Surrogate-model predictions for possibly hypothetical materials

Task: estimate the ML-DFT-r2SCAN result for MnCuCdRu [F-43m].
Answer: spin polarization of the current 18 %

Task: estimate the ML-DFT-r2SCAN result for Cu8Sn [I4/mmm].
Answer: elastic stiffness constant C66 23.1 GPa

Q: What does ML-DFT-r2SCAN give for Sr2Sc4GaSi [C2/m]?
A: The bulk-to-shear modulus ratio is 1.56.

Task: estimate the ML-DFT-r2SCAN result for VPtAl [P-62m].
Answer: elastic stiffness constant C44 75.9 GPa